Estimates for ideal, clean interfaces

| crystal | method | interface separation energy [J m-2] |
|---|---|---|
| film of Ho2O2Se(0001) [P-3m1] on RbHoSe2(0001) [R-3m] | ML-estimated r²SCAN+rVV10 | 0.18 |